Estimates, from a fitted model

Parameter used for RbNa$_{1.9}$Li$_{0.1}$O$_{3}$H$_{3}$ — ML-estimated low-frequency dielectric constant: 7.9

Parameter used for MgZrTa$_{2}$Se$_{8}$ — ML-estimated low-frequency dielectric constant: 50